None of the values below was calculated or measured; each is a machine-learned estimate of what the named method would yield. Some random noise has been added.

The predicted relaxed work of separation (impurity left on the energetically preferred surface) for an interface holding F at a dose of 1.4e15 cm^-2 between Ag(111) and NiSi2(111) (fluorite structure) (remark: this method has passed no lab check, and failed one on pairs that react), using surrogate r2SCAN+rVV10, is about 0.5 J/m2.
Within surrogate r2SCAN+rVV10, the interfacial work of separation for a layer of Ag(001) on a substrate of Ti2N(101) (anti-rutile structure) with 8.2e14 Ti atoms per square centimetre sandwiched between them (remark: this method has passed no lab check, and failed one on pairs that react) comes to 3.2 J/m².
For the relaxed work of adhesion for the Nb(110)-on-La2O3(0001) (A-type sesquioxide structure) interface carrying S at a coverage of 2/3 ML (remark: this method failed a lab check: a work of adhesion's change between two substrates), the surrogate r2SCAN+rVV10 value is about 0.6 J/m2.
Surrogate r2SCAN predicts the separation energy per unit area (after relaxation, impurity kept on the side that minimizes the energy) for TiAl(101) in contact with HfO2(110) (polar orthorhombic hafnia structure) across an interface containing 10.3 B atoms per square nanometre (remark: not checked against measurements) to be 1.6 J/m2.
What does surrogate r2SCAN give for the work of adhesion (energy per area to part the interface into relaxed surfaces, leaving the impurity where the energy is lower) of CuPd(110) on zircon-type YVO4(100) with 3.4 C atoms per square nanometre where the two meet (remark: not checked against measurements)? about 0.4 J/m².
If you need the separation energy per unit area (after relaxation, impurity kept on the side that minimizes the energy) for Bi(0001)/V-ended V2AlC(0001) (211 MAX structure) with 1.3e15 C atoms per square centimetre between film and substrate (remark: this method has passed no lab check, and failed one on pairs that react), surrogate r2SCAN+rVV10 gives about 0.44 J/m2.
In this work, the relaxed film-substrate work of separation for Tl(0001) on Li2SiO3(100) (lithium metasilicate structure) with 13.1 atoms of P per square nanometre trapped beneath the film (remark: this method failed a lab check: a work of adhesion's change between two substrates) at the surrogate r2SCAN+rVV10 level is about 0.3 J/m2.
